crystal & symmetry & case & theory & remark & ε(0/+) − Ev [eV] \\
\hline
Y3N5O12 & I422 & missing O atom (v_O) & ML-r2SCAN with HSE06 band edges & further charges may be stable & 2.05 \\
ordered ZnTe0.5S0.5 & Cm & Al substituting for Zn (Al_Zn) & ML-HSE06 & further charges may be stable & 2.10 \\
Mg6TiO8 & Fm-3m & F on O's site & ML-HSE06 & further charges may be stable & 4.48 \\
Be(NO3)2 & P21/c & H in an interstitial position (H_i) & ML-r2SCAN+rVV10 with HSE06 band edges & further charges may be stable & 2.52 \\